At the ML-r2SCAN+rVV10 level, ordered SrSe₀.₅S₀.₅ in R3̄m, No. 166 shows a distance to the next valence band of 0.001 eV.
At the ML-r2SCAN level, Sc₄Co₂Ir₅Sn₄ in P4̄2m, No. 111 shows a density of 11.2 g/cm³.